ML-r²SCAN+rVV10 predicts that the (112) At2Cs surface in I4/mmm has an E_surf of 0.20 J m-2.